Surrogate-model predictions

## Fm-3m Co2FeAl(110) on Pm-3m YPt3(111)
surrogate r2SCAN+rVV10 results
work of separation per unit area: 3.6 J/m²